ML estimates for real and hypothetical materials:

Task: estimate the ML-r2SCAN+rVV10 result for Fm-3m HfO2(111) with a Cmc2_1 ZrGeTe4(010) overlayer (remark: this method failed a lab check).
Answer: separation work 0.29 J m-2

Q: What does ML-r2SCAN+rVV10 give for P-3m1 SrMg2N2(0001) with a Pnma SrY2O4(001) overlayer (remark: this method failed a lab check)?
A: The separation work is 1.13 J m-2.

Q: What does ML-r2SCAN+rVV10 give for Fm-3m RbCl(100) with a P-3m1 Ni2In3(10-10) overlayer (remark: this method failed a lab check)?
A: The separation work is 0.36 J m-2.

Task: estimate the ML-r2SCAN+rVV10 result for Fm-3m Au(111) on Pa-3 MgSe2(110), fit 2 (remark: this method failed a lab check).
Answer: separation work 0.97 J m-2

Q: What does ML-r2SCAN+rVV10 give for Fd-3m Si(110) with a Pmmn RuB2(110) overlayer (remark: this method failed a lab check)?
A: The separation work is 3.04 J m-2.

Task: estimate the ML-r2SCAN+rVV10 result for Pm-3m TlCl(100) with a Pm-3m TbMg(110) overlayer (remark: this method failed a lab check).
Answer: separation work 1.02 J m-2

Task: estimate the ML-r2SCAN+rVV10 result for P2_1/m ZrSe3(001) with a Pnma CaTiO3(010) overlayer (remark: this method failed a lab check).
Answer: separation work 0.44 J m-2

Task: estimate the ML-r2SCAN+rVV10 result for Pm-3m Ni3Si(100) with a Pm-3m MgAg(100) overlayer (remark: this method failed a lab check).
Answer: separation work 3.23 J m-2